melt-quenched amorphous B20H10O8P62 (density 2.507 g/cm³) by ML-r²SCAN+rVV10 (remark: a learned potential made the glass) => formation energy -0.07 eV/atom